Surrogate-model predictions

{"formula": "beta-Ga2O3", "sg": "C2/m", "case": "nearest-neighbor pair of interstitial Mn and substitutional F on the O sublattice", "xc": "estimated HSE06", "remark": "shallow levels aren't counted", "CBM-referenced depth of ε(+4/+3) [eV]": 3.18}